Neural-network predictions:

Within ML-r2SCAN+rVV10, Pm-3m LiTl(110) on I41/a AgTcO4(001) (remark: this method failed a lab check) is found to have a work of separation of 1.62 J m-2.
Within ML-r2SCAN+rVV10, P6₃/mmc carbon(0001) on top of Fm3̄m calcium fluoride (110) (remark: this method failed a lab check) is found to have a work of separation of 0.31 J m-2.
R3̄m RbNdSe₂(0001) on top of Cmc2₁ Ag₂GeS₃(100) was studied in ML-r2SCAN+rVV10 (remark: this method failed a lab check), where its work of separation equals 0.27 J m-2.
Within ML-r2SCAN+rVV10, C2/m niobium diarsenide (001) on top of Fm3̄m lutetium nitride (100) (remark: this method failed a lab check) is found to have a work of separation of 1.79 J m-2.
Pnma IrGe(011) on top of P4̄m2 HgCdTe₂(100) [zincblende (110)] was studied in ML-r2SCAN+rVV10 (remark: this method failed a lab check), where its work of separation equals 1.00 J m-2.
R3̄m boron subphosphide (011̄2) on top of Fm3̄m strontium fluoride (111) was studied in ML-r2SCAN+rVV10 (remark: this method failed a lab check), where its work of separation equals 0.98 J m-2.
Within ML-r2SCAN+rVV10, P2₁3 cobalt monosilicide (100) on top of P4̄m2 InGaP₂(112) [zincblende (110)] (remark: this method failed a lab check) is found to have a work of separation of 1.55 J m-2.
P6₃/mmc manganese arsenide (101̄1) on top of Pnnm iron diselenide (010) was studied in ML-r2SCAN+rVV10 (remark: this method failed a lab check), where its work of separation equals 1.53 J m-2.
I-42d AgAlS2(101) on Fm-3m Au(100) was studied in ML-r2SCAN+rVV10 (remark: this method failed a lab check), where its work of separation equals 1.25 J m-2.
Within ML-r2SCAN+rVV10, P6/mmm NbAu₂(101̄1) on top of P6/mmm yttrium disilicide (101̄0) (remark: this method failed a lab check) is found to have a work of separation of 2.81 J m-2.
P4/mmm TiAlN2(001) [rock salt (100)] on P63/mmc Sr(0001) was studied in ML-r2SCAN+rVV10 (remark: this method failed a lab check), where its work of separation equals 1.04 J m-2.
P63/mmc WS2(0001) on R-3c Al2O3(0001), fit 2 was studied in ML-r2SCAN+rVV10 (remark: this method failed a lab check), where its work of separation equals 0.45 J m-2.
Within ML-r2SCAN+rVV10, R3̄m HgIn(112̄0) on top of Cmc2₁ Ca₃Ti₂O₇(100), fit 2 (remark: this method failed a lab check) is found to have a work of separation of 0.70 J m-2.
Within ML-r2SCAN+rVV10, Fm3̄m rubidium chloride (110) on top of P3̄m1 ThCu₂P₂(101̄1) (remark: this method failed a lab check) is found to have a work of separation of 0.48 J m-2.
Within ML-r2SCAN+rVV10, Im-3m Fe(111) on Fddd TiSi2(111) (remark: this method failed a lab check) is found to have a work of separation of 3.94 J m-2.
I4/mmm Mn₂Au(110) on top of R3m molybdenum disulfide (0001) was studied in ML-r2SCAN+rVV10 (remark: this method failed a lab check), where its work of separation equals 0.91 J m-2.